Within ML-r²SCAN, the (011) surface of PaNb2In2BO12 [C2/c] is found to have an ionization potential of 7.29 eV.
The (010) surface plane of SbB15Se16 [Cm, no. 8] was studied in ML-r²SCAN+rVV10, where its ionization potential equals 5.16 eV.
The (010) surface plane of ReKO4 [Pbcn, no. 60] was studied in ML-r²SCAN+rVV10, where its ionization potential equals 7.83 eV.
The (0001) surface plane of LiKSeO3 [P-3, no. 147] was studied in ML-r²SCAN, where its ionization potential equals 4.74 eV.